Approximate values from a learned model for real and hypothetical materials (not calculations).

compound	space group	method	universal anisotropy index A^U
Sn5Ag8Zr8Mg	Pmmm, orthorhombic	ML-DFT-r2SCAN	1.23
NbSn2O4	P42/m, tetragonal	ML-r²SCAN+U	6.9
AlTi2Si3	Amm2, orthorhombic	ML-DFT-r2SCAN	0.36
IrNi6Mn	P4/mmm, tetragonal	ML-DFT-r2SCAN	0.81